Estimates for ideal, clean interfaces

Crystal & Theory & Remark & Result \\
\hline
V(111) on ThGe(100) & ML-r2SCAN+rVV10 & - & separation work 2.79 J/m² \\
WC(10$\bar{1}$1) on Ni(100) & ML-r2SCAN+rVV10 & - & separation work 4.58 J/m² \\
Re(0001) on Li3PO4(110) (lithiophosphate structure) & ML-r2SCAN+rVV10 & this method failed a lab check: a work of adhesion's change between two substrates & ideal work of separation (W$_{sep}$) 0.67 J/m² \\
I4/mmm BaO2(001) on Cmce BaSiN2(010) & ML-r2SCAN+rVV10 & - & separation work 0.57 J/m² \\
Li(111) on PdAs$_{2}$(100) & ML-r2SCAN+rVV10 & - & separation work 2.34 J/m² \\
Al(100) on TaO$_{2}$(101) & ML-r2SCAN+rVV10 & - & separation work 1.81 J/m² \\
Ni$_{3}$C(11$\bar{2}$3) on YMg(110) & ML-r2SCAN+rVV10 & - & separation work 3.56 J/m² \\
Ba(110)–Si$_{2}$N$_{2}$O(010) interface & ML-r2SCAN+rVV10 & this method failed its lab check & ideal work of separation (W$_{sep}$) 2.15 J/m² \\
P63/mmc Tc(10-11) on Fm-3m TiN(100) & ML-r2SCAN+rVV10 & - & separation work 3.03 J/m² \\
Ti$_{2}$AlC(0001) on Fe$_{3}$O$_{4}$(111) & ML-r2SCAN+rVV10 & - & separation work 4.32 J/m² \\
AlB$_{2}$(0001) on Ba$_{3}$P$_{4}$(010) & ML-r2SCAN+rVV10 & this method failed a lab check: work of separation & separation work 1.21 J/m² \\
Pt$_{2}$Ge(10$\bar{1}$0) on Li$_{2}$Se(110) & ML-r2SCAN+rVV10 & this method failed a lab check: work of separation & separation work 1.09 J/m² \\